Approximate values: calculated results with some random noise added.

The ε(0/2-) − E$_v$ obtained with approximate r2SCAN for Sr on La's site next to interstitial H in rhombohedral LaAlO3 (R-3c) is 3.82 eV.
For the β-Al$_{1.25}$In$_{0.5}$Ga$_{0.25}$O$_3$–β-AlGaO$_3$ heterointerface on β-Ga$_2$O$_3$(001) (remark: this method failed a lab check: barrier for holes), the ΔE$_v$ (first layer relative to the second layer) at the approximate dielectric-dependent hybrid + spin-orbit coupling level of theory is about 0.21 eV.
For the metastable ε(4+/3+) − E$_v$ for the C-Si pair (C$_\text{N}$–Si$_\text{N}$) in beta-Si$_3$N$_4$ (P6$_3$/m) (remark: the host may rearrange around C_N–Si_N(+4); C_N–Si_N(+4) may not be converged), the approximate PBE0 value is 0.28 eV.
As for diffusion of interstitial Fe in orthorhombic Si$_2$N$_2$O (2+ charge state, unpaired electrons: 4), the migration barrier height along [0 0 1] with approximate r2SCAN comes out at about 0.43 eV.
With exchange and correlation described by approximate r²SCAN+rVV10, the work of separation for the interface between Sn(100) and Y$_2$Si$_2$O$_7$(110) (remark: this method failed a lab check: a work of adhesion's change between two substrates) is about 0.82 J m-2.
The migration barrier height along [0 0 1] obtained with approximate r2SCAN for diffusion of interstitial Mo in orthorhombic Si$_2$N$_2$O (2+ charge state, unpaired electrons: 4) is 0.63 eV.
The table lists the approximate PBE0 ε(1-/2-) − E$_v$ for the C-Hf pair (C$_\text{O}$–Hf$_\text{Si}$) in α-quartz SiO$_2$ (remark: C_O–Hf_Si(-1) has rearranged away from the named sites; C_O–Hf_Si(-2) has rearranged away from the named sites) as about 5.7 eV.
Within approximate r2SCAN, the interfacial segregation energy relative to bulk Si$_{0.5}$Ge$_{0.5}$ for interfacial Br_i in Si$_{0.5}$Ge$_{0.5}$/Ge(001) (1.55 × 10¹⁴ atoms per square centimeter) (remark: the alloy is an ordered stand-in) comes to about -0.10 eV.
The ε(4-/6-) − E$_v$ for P on Si's site next to P on Si's site in HfSiO4 (I41/amd) (remark: some electrons of P_Si–P_Si(-4) may be the host's own; P_Si–P_Si(-4) may not be converged; some electrons of P_Si–P_Si(-6) may be the host's own; P_Si–P_Si(-6) may not be converged; the host may rearrange around P_Si–P_Si(-6)), according to approximate r2SCAN, is about 5.2 eV.
If you need the W$_{sep}$ (unrelaxed) for SiO$_2$ with a NiW metal gate (remark: a learned potential made the glass), approximate r2SCAN gives 1.26 J m-2.
The approximate HSE06 + spin-orbit coupling ΔE$_c$ (second layer relative to the first layer) for In0.0625Al0.5625Ga0.375Sb/CdS0.75Te0.25 on Zn0.9375Mg0.0625Te(110) (remark: this method failed a lab check: barrier for electrons) is about -1.46 eV.
The short answer is that the approximate PBE0 E$_{bind}$ (F$_\text{O}^{1+}$ + Mg$_\text{Al}^{1-}$ ⇌ (F$_\text{O}$–Mg$_\text{Al}$)$^{0}$, positive if bound) for the F-Mg pair (F$_\text{O}$–Mg$_\text{Al}$) in rhombohedral LaAlO$_3$ (R$\bar{3}$c) is 0.2 eV.
For the Al-Hf pair (Al$_\text{Y}$–Hf$_\text{Y}$) in cubic Y$_2$O$_3$ (Ia$\bar{3}$), the E$_{bind}$ (neutral defects, positive if bound) expected from approximate HSE06 is about 0.47 eV.
Entry for P for Si in plane 1 (site 1, with 2 Pt and 2 Si as neighbours) at a contact of amorphous Pt0.50Si0.50 on Si, sample 2: approximate r²SCAN (VASP, relaxed) dopant segregation energy referenced to the bulk = about -0.8 eV.
